Approximate values from a learned model for known or invented materials.

ML-r²SCAN with HSE06's shift run on amorphous Al83Fe17 oxide (remark: a learned potential made the glass; this method failed a lab check) finished: estimated band gap energy by the Tauc method = 4.28 eV
ML-r²SCAN with HSE06's shift run on amorphous Mg0.49Al0.43Si0.08O1.29 (remark: a learned potential made the glass; this method failed a lab check) finished: estimated band gap energy by the Tauc method = 4.96 eV
ML-r²SCAN with HSE06's shift run on amorphous Sr0.45S0.28Te0.27 (remark: a learned potential made the glass; this method failed a lab check) finished: estimated band gap energy by the Tauc method = 2.38 eV
ML-r²SCAN with HSE06's shift run on amorphous Zr57Hf24Nb19 oxide (remark: a learned potential made the glass; this method failed a lab check) finished: estimated band gap energy by the Tauc method = 4.46 eV
ML-r²SCAN with HSE06's shift run on amorphous Si0.58Sr0.22Ti0.2O1.78 (remark: a learned potential made the glass; this method failed a lab check) finished: estimated band gap energy by the Tauc method = 4.61 eV
ML-r²SCAN with HSE06's shift run on amorphous Sn64Ti16Si11Ag9 oxide (remark: a learned potential made the glass; this method failed a lab check) finished: estimated band gap energy by the Tauc method = 2.99 eV
ML-r²SCAN with HSE06's shift run on amorphous Si0.69Al0.18In0.07Ge0.06O1.88 (remark: a learned potential made the glass; this method failed a lab check) finished: estimated band gap energy by the Tauc method = 5.34 eV
ML-r²SCAN with HSE06's shift run on amorphous B0.69Si0.16La0.15O1.58 (remark: a learned potential made the glass; this method failed a lab check) finished: estimated band gap energy by the Tauc method = 6.78 eV
ML-r²SCAN with HSE06's shift run on amorphous La0.65Hf0.35O1.68 (remark: a learned potential made the glass; this method failed a lab check) finished: estimated band gap energy by the Tauc method = 5.26 eV
ML-r²SCAN with HSE06's shift run on amorphous Si81Mg19 oxynitride with 16% N (remark: a learned potential made the glass; this method failed a lab check) finished: estimated band gap energy by the Tauc method = 5.91 eV
ML-r²SCAN with HSE06's shift run on amorphous Al0.52Zr0.31Hf0.11Y0.06O1.71 (remark: a learned potential made the glass; this method failed a lab check) finished: estimated band gap energy by the Tauc method = 5.48 eV
ML-r²SCAN with HSE06's shift run on amorphous Ge0.44Se0.39In0.17 (remark: a learned potential made the glass; this method failed a lab check) finished: estimated band gap energy by the Tauc method = 0.46 eV
ML-r²SCAN with HSE06's shift run on amorphous Al0.59Zr0.31Si0.1O1.71 (remark: a learned potential made the glass; this method failed a lab check) finished: estimated band gap energy by the Tauc method = 5.53 eV
ML-r²SCAN with HSE06's shift run on amorphous Te0.62Zr0.23Zn0.1Hf0.05O1.9 (remark: a learned potential made the glass; this method failed a lab check) finished: estimated band gap energy by the Tauc method = 3.77 eV
ML-r²SCAN with HSE06's shift run on amorphous Zn62Hf16Co12Mg10 oxide (remark: a learned potential made the glass; this method failed a lab check) finished: estimated band gap energy by the Tauc method = 3.30 eV
ML-r²SCAN with HSE06's shift run on amorphous Al67Hf24Si9 oxynitride with 27% N (remark: a learned potential made the glass; this method failed a lab check) finished: estimated band gap energy by the Tauc method = 4.50 eV
ML-r²SCAN with HSE06's shift run on amorphous Si0.61Mg0.36La0.03O1.62 (remark: a learned potential made the glass; this method failed a lab check) finished: estimated band gap energy by the Tauc method = 6.49 eV
ML-r²SCAN with HSE06's shift run on amorphous Ga0.47Zn0.38W0.15O1.54 (remark: a learned potential made the glass; this method failed a lab check) finished: estimated band gap energy by the Tauc method = 3.82 eV
ML-r²SCAN with HSE06's shift run on amorphous Nb0.72Ti0.28O2.36 (remark: a learned potential made the glass; this method failed a lab check) finished: estimated band gap energy by the Tauc method = 4.11 eV
ML-r²SCAN with HSE06's shift run on amorphous Y0.42B0.25Si0.22Ge0.11O1.67 (remark: a learned potential made the glass; this method failed a lab check) finished: estimated band gap energy by the Tauc method = 5.94 eV
ML-r²SCAN with HSE06's shift run on amorphous B70Al20Sb8N2 oxide (remark: a learned potential made the glass; this method failed a lab check) finished: estimated band gap energy by the Tauc method = 5.52 eV
ML-r²SCAN with HSE06's shift run on amorphous Se0.4Sb0.23Si0.2In0.17 (remark: a learned potential made the glass; this method failed a lab check) finished: estimated band gap energy by the Tauc method = 0.67 eV
ML-r²SCAN with HSE06's shift run on amorphous B0.82Ba0.18Ox (remark: a learned potential made the glass; this method failed a lab check) finished: estimated band gap energy by the Tauc method = 6.87 eV
ML-r²SCAN with HSE06's shift run on melt-quenched amorphous SiZrLaBOxNy (Si:Zr:La:B = 81:8:7:4, O:N = 68:32) (remark: a learned potential made the glass; this method failed a lab check) finished: estimated band gap energy by the Tauc method = 4.43 eV
ML-r²SCAN with HSE06's shift run on amorphous Si64Al36 oxynitride with 5% N (remark: a learned potential made the glass; this method failed a lab check) finished: estimated band gap energy by the Tauc method = 6.30 eV
ML-r²SCAN with HSE06's shift run on amorphous La54S46 oxynitride with 39% N (remark: a learned potential made the glass; this method failed a lab check) finished: estimated band gap energy by the Tauc method = 3.74 eV
ML-r²SCAN with HSE06's shift run on amorphous boron oxynitride (BO0.879N0.414) (remark: a learned potential made the glass; this method failed a lab check) finished: estimated band gap energy by the Tauc method = 5.51 eV
ML-r²SCAN with HSE06's shift run on amorphous S0.44As0.31Te0.25 (remark: a learned potential made the glass; this method failed a lab check) finished: estimated band gap energy by the Tauc method = 1.16 eV
ML-r²SCAN with HSE06's shift run on amorphous B48Si36Li9P7 oxide (remark: a learned potential made the glass; this method failed a lab check) finished: estimated band gap energy by the Tauc method = 7.83 eV
ML-r²SCAN with HSE06's shift run on amorphous Si0.71B0.17Hf0.12O1.92 (remark: a learned potential made the glass; this method failed a lab check) finished: estimated band gap energy by the Tauc method = 6.66 eV
ML-r²SCAN with HSE06's shift run on amorphous Si0.75Sr0.25O1.75 (remark: a learned potential made the glass; this method failed a lab check) finished: estimated band gap energy by the Tauc method = 6.45 eV
ML-r²SCAN with HSE06's shift run on amorphous Ta0.77Ti0.17La0.06Ox (remark: a learned potential made the glass; this method failed a lab check) finished: estimated band gap energy by the Tauc method = 4.47 eV